Rough figures, taken from calculations and perturbed at random

{"compound": "MgO", "system": "interstitial palladium (Pd_i) diffusion, 2+ charge state", "method": "approximate r2SCAN", "migration barrier for 3D percolation [eV]": 1.1}
{"compound": "Ti", "space_group": "P63/mmc", "system": "N migration by the interstitial mechanism, hcp", "method": "approximate r2SCAN", "migration barrier for 3D percolation [eV]": 2.94}
{"compound": "bulk 2H-WSe2", "system": "interstitial magnesium (Mg_i) diffusion, 2+ charge state", "method": "approximate r2SCAN", "2D migration barrier in the (0 0 1) plane [eV]": 1.15}
{"compound": "Ni", "system": "nickel-vacancy-assisted migration of nickel-site cobalt", "method": "approximate r2SCAN", "migration barrier for 3D percolation [eV]": 1.37}
{"compound": "GaAs", "system": "gallium-vacancy-assisted migration of gallium-site germanium, 2- charge state", "method": "approximate r2SCAN", "migration barrier for 3D percolation [eV]": 2.47}
{"compound": "rock-salt ZrN", "system": "zirconium-vacancy-assisted migration of zirconium-site vanadium", "method": "approximate r2SCAN", "remark": "The lowest form has the vacancy as far from the guest as the definition allows, so they may repel, and be kept together only by the definition", "migration barrier for 3D percolation [eV]": 3.68}
{"compound": "Pt", "system": "platinum-vacancy-assisted migration of platinum-site copper", "method": "approximate r2SCAN", "migration barrier for 3D percolation [eV]": 1.21}
{"compound": "Ge", "system": "interstitial vanadium diffusion, 1+ charge state, unpaired electrons: 4", "method": "approximate r2SCAN", "migration barrier for 3D percolation [eV]": 0.63}
{"compound": "θ-Al2O3", "system": "interstitial vanadium diffusion, 2+ charge state, unpaired electrons: 3", "method": "approximate r2SCAN", "remark": "r2SCAN's barrier changed by +0.36 eV from the smaller supercell to the larger, so it may not be converged in the cell's size; By the program's test, r2SCAN's top is a crossing of two electronic states, and not a smooth saddle", "migration barrier E_m in the [0 1 0] direction [eV]": 1.12}
{"compound": "α-quartz SiO2", "system": "interstitial germanium (Ge_i) diffusion, 2+ charge state", "method": "approximate r2SCAN", "migration barrier E_m in the [0 0 1] direction [eV]": 0.11}
{"compound": "CdTe", "system": "interstitial germanium (Ge_i) diffusion, 2+ charge state", "method": "approximate r2SCAN", "migration barrier for 3D percolation [eV]": 1.3}
{"compound": "In2O3", "space_group": "Ia-3", "system": "Sb migration by the interstitial mechanism, bixbyite, charge +3", "method": "approximate r2SCAN", "remark": "In r2SCAN a form with the displaced host atom further from the guest, or the host further rearranged, lies up to 0.4 eV below the lowest compact form", "migration barrier for 3D percolation [eV]": 1.13}
{"compound": "monoclinic HfO2", "system": "interstitial arsenic (As_i) diffusion, 1- charge state", "method": "approximate r2SCAN", "2D migration barrier in the (1 0 0) plane [eV]": 1.38}
{"compound": "TiSi2", "space_group": "Fddd", "system": "vanadium migration by the vacancy mechanism, C54, on Ti's site, paired with a vacancy of Ti", "method": "approximate r2SCAN", "migration barrier E_m in the [0 1 1] direction [eV]": 3.49}
{"compound": "ZnO", "system": "interstitial phosphorus (P_i) diffusion, 3+ charge state", "method": "approximate HSE06", "remark": "In r2SCAN a form with the displaced host atom further from the guest, or the host further rearranged, lies up to 0.3 eV below the lowest compact form; At the lowest form or the saddle a carrier is only weakly bound, and spreads over much of the supercell", "2D migration barrier in the (0 0 1) plane [eV]": 1.55}
{"compound": "wurtzite BeO", "system": "interstitial boron (B_i) diffusion, 3+ charge state", "method": "approximate r2SCAN", "remark": "r2SCAN's barrier changed by +0.32 eV from the smaller supercell to the larger, so it may not be converged in the cell's size", "migration barrier for 3D percolation [eV]": 1.58}